| Crystal | Space group | Functional | Elastic stiffness C12 [GPa] |
|---|---|---|---|
| Sr2Mn8As | P4/mmm | ML-r²SCAN | 22 |